# A fitted model's guesses (not first-principles results)

Compound  Space group  Case  Functional  Lattice thermal conductivity in 100 nm grains [W/(m K)]
Ca3BaSiTe4Se2  No. 65  T/K = 300  ML-r2SCAN+rVV10  0.70